Surrogate-model predictions

At the ML-estimated r2SCAN+rVV10 level, TbVO₄(110) covered by Zr₂Ni(211) (remark: this method failed a lab check: work of separation) shows a work of separation of 2.6 J/m².
At the ML-estimated r2SCAN+rVV10 level, W(110) on an O-terminated PtCoO₂(011̄1) substrate (remark: this method has passed no lab check, and failed one on pairs that react) shows a work of separation of 3.71 J/m².
At the ML-estimated r2SCAN+rVV10 level, P42/n Nb3Si(110) on P3121 AlAsO4(01-12) (remark: this method failed a lab check: work of separation) shows a work of separation of 3.39 J/m².
At the ML-estimated r2SCAN+rVV10 level, hexagonal MoTe₂(0001) covered by Ag₃Sn(100) (remark: this method failed a lab check: work of separation) shows a work of separation of 0.62 J/m².
According to ML-estimated r2SCAN+rVV10, rhombohedral InSe(0001) covered by Ta(111) (remark: this method failed a lab check: work of separation) has a work of separation of 2.05 J/m².
At the ML-estimated r2SCAN+rVV10 level, ZnSiN₂(010) covered by Nb₅B₆(010) (remark: this method failed a lab check: work of separation) shows a work of separation of 3.01 J/m².
At the ML-estimated r2SCAN+rVV10 level, Pm-3m TbHg(110) on Pm-3n Nb3Sn(110) shows a work of separation of 3.08 J/m².
According to ML-estimated r2SCAN+rVV10, BaZnOS(011) covered by HfSiS(001) (remark: this method failed a lab check: work of separation) has a work of separation of 0.39 J/m².
At the ML-estimated r2SCAN+rVV10 level, La(111) on a PdCoO₂(011̄2) substrate (remark: this method has passed no lab check, and failed one on pairs that react) shows a work of separation of 3.29 J/m².
At the ML-estimated r2SCAN+rVV10 level, C2/c Cu6Sn5(001) on Fm-3m LiCl(100) (remark: this method failed a lab check: work of separation) shows a work of separation of 0.37 J/m².
According to ML-estimated r2SCAN+rVV10, hexagonal ZnS(0001)A covered by GaAs(111)A has a work of separation of 1.07 J/m².
At the ML-estimated r2SCAN+rVV10 level, SiC(110) [F4̄3m] covered by CoSb₃(110) shows a work of separation of 1.97 J/m².